ordered Cs1.5Li1.5Sb (space group R-3m, no. 166) by ML-r²SCAN+rVV10 -> mh* 1.4 m_e
Tl4HBr5 (space group I4/mmm, no. 139) by ML-r²SCAN+rVV10 -> mh* 0.7 m_e
CsNa3ZrO4 (space group P-1, no. 2) by ML-DFT (r2SCAN) -> mh* 11 m_e
C21H15AcO6 (space group R3, no. 146) by ML-r²SCAN+rVV10 -> mh* 10 m_e
CsGa(SO3)2 (space group C2/m) by ML-DFT (r2SCAN) -> mh* 6 m_e
AlVO3 (space group Fmm2, no. 42) by ML-r²SCAN+rVV10, without spin-orbit coupling, averaged at 300 K, over all directions -> ⟨mh*⟩ 5 m_e
ordered Ca0.2Ba0.8O (space group I-4, no. 82) by ML-r²SCAN, averaged at 300 K, over all directions -> ⟨mh*⟩ 1.6 m_e
Cs6SeI4 (space group R-3c, no. 167) by ML-r²SCAN+rVV10 -> mh* 12 m_e
B12H10ClP3O2S (space group P-1, no. 2) by ML-r²SCAN+rVV10 -> mh* 9 m_e
Ba2NdPO6 (space group Fm-3m, no. 225) by ML-DFT (r2SCAN) -> mh* 2.2 m_e
Ga3AlO8 (space group C2/m) by ML-r²SCAN+U+rVV10 -> mh* 2.4 m_e
Al2GeO5 (space group Cmcm, no. 63) by ML-DFT (r2SCAN) -> mh* 1.8 m_e
Ge6H6Cl2 (space group P3221, no. 154) by ML-r²SCAN+rVV10 -> mh* 0.8 m_e
In3CrO6 (space group I213) by ML-r²SCAN+U -> mh* 8 m_e
Tl2AgP2O7 (space group Pnma, no. 62) by ML-DFT (r2SCAN) -> mh* 5 m_e
Fe7O4(AsO4)4 (space group P-1) by ML-r²SCAN+U -> mh* 14 m_e
LiTl2CrCl6 (space group P-3m1) by ML-r²SCAN+U+rVV10 -> mh* 2.4 m_e
Ni5Pt3W6O26 (space group C2) by ML-DFT (r2SCAN) -> mh* 6 m_e
AlSb (space group Pbam, no. 55), carriers: holes by ML-HSE06 with spin-orbit coupling where it matters, averaged at 300 K, over all directions -> average hole effective mass (HSE06) 0.4 m_e
KPa(AsO4)2 (space group P-3m1, no. 164) by ML-DFT (r2SCAN) -> mh* 4 m_e
Rb3AsTe3 (space group C2/c) by ML-r²SCAN+rVV10 -> mh* 3.2 m_e
KB4CN3 (space group Pmm2, no. 25) by ML-DFT (r2SCAN) -> mh* 0.7 m_e
Rb3Zr2I7 (space group I-4m2, no. 119) by ML-r²SCAN+rVV10 -> mh* 1.5 m_e
Cs2PtS15 (space group Cc) by ML-r²SCAN+rVV10 -> mh* 7 m_e
Pb2TaO2F5 (space group P-1, no. 2) by ML-DFT (r2SCAN) -> mh* 2.7 m_e
CuGaSeS (space group Cc) by ML-DFT (r2SCAN) -> mh* 0.7 m_e
K10O3I4 (space group I4/mmm, no. 139) by ML-DFT (r2SCAN) -> mh* 2.2 m_e
RbHoSe2 (space group Cmc21, no. 36) by ML-r²SCAN+rVV10 -> mh* 0.8 m_e
Sr16Hf7PoO32 (space group P2/m, no. 10) by ML-DFT (r2SCAN) -> mh* 2.9 m_e
NaGa3Te5 (space group R32, no. 155) by ML-r²SCAN+rVV10 -> mh* 1.1 m_e
BaBi5NO11 (space group C2, no. 5) by ML-DFT (r2SCAN) -> mh* 4 m_e
K3Y3HfSe8 (space group R-3m, no. 166) by ML-r²SCAN+rVV10 -> mh* 0.7 m_e